Values estimated by a neural network for materials that may not exist (not first-principles results):

Q: What does ML-hybrid DFT (HSE06) give for Al on Si's site in La2Si2O7 (C2/m) (remark: further charges may be stable)?
A: The transition level above valence band (+1/0) is 0.29 eV.